# Surrogate-model predictions for known or invented materials (not calculations)

We ran ML-r²SCAN on the largely disordered AlIr–amorphous zirconia interface (remark: a learned potential made the glass) and found that its ideal work of separation with unrelaxed surfaces is 3.3 J m⁻².
We ran ML-r²SCAN on the AlGa–amorphous silica interface (remark: a learned potential made the glass) and found that its ideal work of separation with unrelaxed surfaces is 0.6 J m⁻².